Machine-learning estimates, not calculations

formula, symmetry, case, method, migration barrier [eV]
In2O3, Ia-3, "Te migration by the interstitial mechanism, bixbyite, charge +4", ML-r2SCAN, 1.75
ZrN, Fm-3m, "diffusion of the Sb_Zr-Va_Zr complex, rock-salt", estimated r2SCAN, 3.72
ZrO2, P4_2/nmc, "diffusion of interstitial Lu, tetragonal, +3 charge state", ML-r2SCAN, 2.51
HfO2, P2_1/c, "diffusion of interstitial Sc, monoclinic, +3 charge state", ML-HSE06, 2.51
CaF2, Fm-3m, "Sn migration by the interstitial mechanism, fluorite-type, charge +4", estimated r2SCAN, 2.64
Cu2O, Pn-3m, "diffusion of interstitial N, cuprite, -1 charge state", estimated r2SCAN, 0.95
Y3Al5O12, Ia-3d, "diffusion of interstitial Ta, garnet, +2 charge state", ML-estimated HSE06, 1.52
SiC, F-43m, "diffusion of the S_Si-Va_Si complex, 3C, -1 charge state", estimated r2SCAN, 4.15
AlAs, -, "diffusion of the N_As-Va_As complex, -1 charge state", ML-predicted r2SCAN, 2.56
WSe2, P63/mmc, "Cr migration by the interstitial mechanism, bulk 2H, charge 0", ML-r2SCAN, 1.2
GaAs, F-43m, "Y migration by the interstitial mechanism, zinc-blende, charge +3", estimated r2SCAN, 1.62
SiO2, P3_221, "diffusion of interstitial Zr, α-quartz, +1 charge state", ML-r2SCAN, 0.59
ZnTe, -, "diffusion of the Mg_Zn-Va_Zn complex, -2 charge state", surrogate r2SCAN, 1.3
GeO2, P42/mnm, "I migration by the interstitial mechanism, rutile, charge -1", ML-r2SCAN, 1.02
Y2O3, Ia-3, "diffusion of interstitial Si, bixbyite, +2 charge state", ML-predicted HSE06, 1.87
AlN, -, "diffusion of interstitial C, neutral", ML-r2SCAN, 1.84
TaC, Fm-3m, "Ga migration by the vacancy mechanism, rock-salt, on Ta's site, paired with a vacancy of Ta", ML-estimated r2SCAN, 4.7
GaSb, -, "diffusion of interstitial La, +3 charge state", surrogate HSE06, 1.38
YOF, R-3m, "diffusion of interstitial Pt, rhombohedral, +2 charge state", ML-estimated HSE06, 2.11
BN, F-43m, "diffusion of interstitial Pd, zinc-blende, +1 charge state", ML-r2SCAN, 1.17
GaN, -, "diffusion of interstitial Cr, +4 charge state", surrogate r2SCAN, 1.87
Al2O3, R-3c, "diffusion of the Zn_Al-Va_Al complex, corundum, -3 charge state", ML-predicted HSE06, 2.41
ZrSiO4, I4_1/amd, "diffusion of interstitial Ca, zircon-type, +2 charge state", ML-HSE06, 0.3
Sc2O3, Ia-3, "diffusion of interstitial Mo, bixbyite, neutral", ML-estimated r2SCAN, 1.85